Machine-learning estimates, not calculations

Calculations on I41/amd TiO2(112) on Fm-3m HoN(100) with surrogate r2SCAN+rVV10 yield a work of separation per unit area of 0.89 J m⁻².
With surrogate r2SCAN+rVV10, we obtain for I4/mmm TiGa3(101) on Pmn21 AgCu2PS4(010) (remark: this method failed a lab check: work of separation) a work of separation per unit area of 1.42 J m⁻².
With surrogate r2SCAN+rVV10, we obtain for a hexagonal LaZn5(0001)/trigonal SrMg2Bi2(0001) stack (remark: this method failed a lab check: work of separation) a work of separation per unit area of 1.44 J m⁻².
With surrogate r2SCAN+rVV10, we obtain for F-43m CdSe(110) on I-42d MgSiAs2(100) a work of separation per unit area of 0.79 J m⁻².
Calculations on a rhombohedral Bi(01-12)/TiO2(101) (P42/mnm) stack with surrogate r2SCAN+rVV10 (remark: this method failed a lab check: work of separation) yield a work of separation per unit area of 0.34 J m⁻².
Calculations on an orthorhombic VB(111)/cubic CaSe(100) stack with surrogate r2SCAN+rVV10 (remark: this method failed a lab check: work of separation) yield a work of separation per unit area of 1.08 J m⁻².
With surrogate r2SCAN+rVV10, we obtain for a cubic MgAl2O4(100)/tetragonal Pb2ZrTiO6(110) [perovskite (100)] stack a work of separation per unit area of 2.1 J m⁻².
Calculations on an A15 Nb3Au(100)/pyrochlore La2Sn2O7(100) stack with surrogate r2SCAN+rVV10 (remark: this method failed a lab check: work of separation) yield a work of separation per unit area of 3.57 J m⁻².
Calculations on an orthorhombic Pd3S(001)/cubic Laves phase NdPt2(100) stack with surrogate r2SCAN+rVV10 yield a work of separation per unit area of 3.09 J m⁻².
With surrogate r2SCAN+rVV10, we obtain for a face-centered cubic Ac(111)/D0a Cu3Al(001) stack a work of separation per unit area of 2.51 J m⁻².
With surrogate r2SCAN+rVV10, we obtain for a face-centered cubic Pt(111)/rhombohedral BaNiF6(11-20) stack (remark: this method failed a lab check: work of separation) a work of separation per unit area of 1.02 J m⁻².
With surrogate r2SCAN+rVV10, we obtain for Pm-3m MgPd(100) on C2/m NbAs2(20-1) a work of separation per unit area of 2.45 J m⁻².
Calculations on a tetragonal AuI(001)/monoclinic MnPS3(001) stack with surrogate r2SCAN+rVV10 yield a work of separation per unit area of 0.21 J m⁻².
With surrogate r2SCAN+rVV10, we obtain for a tetragonal BaNb7O9(001)/hexagonal C(0001) stack a work of separation per unit area of 0.78 J m⁻².
With surrogate r2SCAN+rVV10, we obtain for a tetragonal TiAlN2(001) [rock salt (100)]/orthorhombic Ba2In2O5(100) stack (remark: this method failed a lab check: work of separation) a work of separation per unit area of 2.57 J m⁻².
With surrogate r2SCAN+rVV10, we obtain for a CsCl-type HoRh(110)/cubic Pd3Sn(111) stack a work of separation per unit area of 2.91 J m⁻².